A fitted model's guesses for real and hypothetical materials (not calculations).

[ML-r2SCAN meta-GGA] LiAlSi3O8 (space group P-1), (010) face, from the bulk band edges: IP = 8.13 eV
[ML-r²SCAN+rVV10] Tl2ThSnS4 (space group P2/m), (001) surface, from the bulk band edges: IP = 3.96 eV